# Values estimated by a neural network (not first-principles results)

| compound | space group | functional | effective hole mass [m₀] |
|---|---|---|---|
| Cs2Mo3O12Se | P63 | ML-r2SCAN meta-GGA | 11.5 |
| Re2CdBa3N6 | P21 | ML-r2SCAN meta-GGA | 3.8 |